{"compound": "LaAl on amorphous Al2O3", "method": "ML-r2SCAN", "remark": "a learned potential made the glass", "unrelaxed work of separation [J/m²]": 2.4}